Ge3ZrPt4 in R-3m | ML-DFT (r2SCAN) | Im ε_inter at ħω = 5 eV: 9.9
TaSr3Cs2As3O2 in Pnma, No. 62 | ML-r2SCAN+rVV10 | compressional wave velocity: 3.42 km/s
Sn4As3S in Cmmm, No. 65 | ML-r2SCAN+rVV10 | Im ε_inter at ħω = 1 eV: 6.1
Y3BaO6 in Cmcm, No. 63 | ML-DFT (r2SCAN) | E_coh per atom: 6.52 eV per atom
MgRh2As in P4/mmm | ML-DFT (r2SCAN) | √⟨v_F²⟩: 6.19 ×10⁵ m/s
ReW3C4 in Pmm2, No. 25 | ML-DFT (r2SCAN) | reflectivity at 650 nm: 45.5 %
NiCa3Si6 in P-6, No. 174 | ML-DFT (r2SCAN) | unsigned degree of spin polarisation at EF: 3.0 %
Na4Be3(PO4)3Br in P-43n | ML-DFT (r2SCAN) | maximum effective transverse piezoelectric coefficient e31,f: 0.208 C m⁻²